{"formula": "Ca₂YAlS₅", "sg": "Cmc2₁", "case": "temperature: 300 K", "xc": "ML-DFT-r2SCAN", "isotopically pure lattice thermal conductivity [W m⁻¹ K⁻¹]": 1.78}
{"formula": "Mg2Pb8Se5S5", "sg": "Pmm2", "case": "temperature: 300", "xc": "ML-DFT-r2SCAN", "κ_L (avg., isotopically pure, 300 K, r2SCAN-BTE) [W m⁻¹ K⁻¹]": 1.00}
{"formula": "CaLuScTeO7", "sg": "P-1", "case": "at 300 K", "xc": "ML-r²SCAN+U", "isotopically pure lattice thermal conductivity [W m⁻¹ K⁻¹]": 3.7}
{"formula": "SrCaFe(PO4)2", "sg": "P-1", "case": "at 300 K", "xc": "ML-r²SCAN+U", "isotopically pure lattice thermal conductivity [W m⁻¹ K⁻¹]": 2.02}